Estimated by a model fitted to DFT

According to estimated r2SCAN+rVV10, ScPd3 (100)/TaO2 (100) has a work of separation per unit area of 2.01 J/m².
According to estimated r2SCAN+rVV10, I-42d ZnSiAs2(110) on Pnma YCrO3(001) has a work of separation per unit area of 1.58 J/m².
According to estimated r2SCAN+rVV10, TiSi (110)/LaZn (100) has a work of separation per unit area of 2.5 J/m².
According to estimated r2SCAN+rVV10, Cr3Si (110)/RuB2 (100) has a work of separation per unit area of 5.26 J/m².